Surrogate-model predictions

Ti at the Si position adjacent to Ti at the Si position in 4H-carborundum was studied in estimated hybrid DFT (HSE06) (remark: shallow levels aren't counted), where its (0/−) acceptor level above the valence band equals 2.85 eV. N migration by the interstitial mechanism in HfO2 (space group P21/c) (monoclinic, charge -3) was studied in ML-estimated DFT (r2SCAN), where its migration barrier equals 2.33 eV.